# Approximate values from a learned model for possibly hypothetical materials (not first-principles results)

formula; symmetry; system; theory; remark; result
CaIn5GaNiPd7Rh; C2/m; (110) surface; ML-DFT (r2SCAN); -; E_vac − EF 3.99 eV
4H-SiC covered by a-Ho2O3; -; -; ML-r²SCAN with hybrid band edges; "a learned potential made the glass; this method failed a lab check; 4f levels left out"; conduction band offset (barrier for electrons) -0.27 eV
BaMgSnTe3; P21/m; -; ML-r²SCAN+rVV10; -; effective mass of a hole (m*h) 0.84 m_0
neodymium dihydroxychloride (Nd(OH)2Cl); P21/m; -; ML-DFT (r2SCAN); -; effective mass of a hole (m*h) 1.77 m_0
Sc2HfRh3; Cmmm; -; ML-DFT (r2SCAN); -; E_form -1.01 eV/atom
amorphous In77Sn13B10 oxide; -; -; ML-r²SCAN+rVV10; a learned potential made the glass; density 6.56 g cm⁻³
CoAl(110)/Ta3N5(011) stack; -; -; ML-r²SCAN+rVV10 with HSE06 band edges; -; n-type Schottky barrier 0.19 eV
Zr6Al2Ga3N13; Cmcm; neutral N vacancy, N-rich; ML-DFT (r2SCAN); -; defect formation energy 1.51 eV
Na4BaSb2; R-3m; -; ML-r²SCAN+rVV10; -; me* 0.32 m_0
single-layer MoS2 covered by a-Ga0.9Hf0.1O1.13N0.28; -; -; ML-r²SCAN with hybrid band edges; "a learned potential made the glass; this method failed a lab check"; conduction band offset (barrier for electrons) 0.43 eV
monolayer ZrNCl on TiTe2; -; -; ML-r²SCAN+rVV10 with HSE06 band edges; this method failed a lab check; n-type Schottky barrier 0.38 eV
NaNd5Se8; I-4; -; ML-DFT (r2SCAN); -; total (electronic + ionic) dielectric constant 22.9
LiZnSbP; P21; -; ML-HSEsol; -; E_form -0.38 eV/atom
chalcopyrite MgSnSb2; -; at 300 K; ML-DFT (r2SCAN); -; isotopically pure κph 8.2 W m-1 K-1
CuAu(101)/PtSi(011) stack; -; -; ML-r²SCAN+rVV10; this method failed a lab check; ideal work of separation 2.41 J/m^2
Mo2C/CdTe(110) metal-semiconductor junction; -; -; ML-DFT (r2SCAN); -; γ_int 1.74 J/m^2
amorphous SiO2/HfO2 gate stack with 50% Al–50% Zr oxide dipole layer; -; -; ML-DFT (r2SCAN); "a learned potential made the glass; this method failed a lab check; the HfO2 is largely crystalline"; shift in threshold voltage 0.038 V
V2Sn4Te3O6F6; Pca21; -; ML-hybrid DFT (HSE06); -; me* 2.56 m_0
Zr7O13(TeO3); R32; (31-42) facet; ML-DFT (r2SCAN); -; surface energy 1.03 J/m^2
Cs3PC12F7; P4/mmm; -; ML-r²SCAN+rVV10; -; E_form -1.15 eV/atom
Pd2HfCu; Fm-3m; neutral Pd monovacancy (VPd), Pd-rich; ML-DFT (r2SCAN); -; defect formation energy 1.67 eV
amorphous SiO2/HfO2 gate stack with 75% Te–25% Nb oxide dipole layer; -; -; ML-DFT (r2SCAN); "a learned potential made the glass; this method failed a lab check; the HfO2 is largely crystalline"; shift in threshold voltage -0.803 V
4H-SiC covered by a-V0.8Zr0.2O2.4; -; -; ML-r²SCAN with hybrid band edges; "a learned potential made the glass; this method failed a lab check"; conduction band offset (barrier for electrons) -0.13 eV
SrYAgTe3; Cmcm; -; ML-HSE06 with spin-orbit coupling where it matters; -; me* 0.56 m_0
W2FeB2; P4/mbm; Fe and W on each other's sites, charge: 0; ML-DFT (r2SCAN); -; site-exchange energy for two neighboring atoms 1.43 eV
BaAlTaSe5; C2/c; -; ML-DFT (r2SCAN); -; ε∞ 9.5
Tm(0001) with a Bi2In4S9(100) overlayer; -; -; ML-r²SCAN+rVV10; this method failed a lab check; ideal work of separation 3.02 J/m^2
Na2MgAl2Zn3Se8; C2; -; ML-DFT (r2SCAN); -; ε∞ 4.97
RaRe2O8; P-3m1; -; ML-DFT (r2SCAN); -; electronic part of the relative permittivity at the r²SCAN level 2.82
Pb2S5; P1; -; ML-r²SCAN+rVV10; -; me* 0.47 m_0
Y6GeSeS4; P6/mmm; -; ML-PBEsol with spin–orbit coupling; -; ρ(300 K) 36.1 μΩ-cm
interface of β-Al0.25In0.25Ga1.5O3 with β-Ga1.5Al0.5O3, (−201) orientation, at the in-plane lattice constant of β-AlIn0.25Ga0.75O3; -; -; an ML model of a dielectric-dependent hybrid with spin–orbit coupling; this method failed a lab check; conduction band offset of β-Al0.5Ga1.5O3 with respect to β-Al0.25In0.25Ga1.5O3 0.23 eV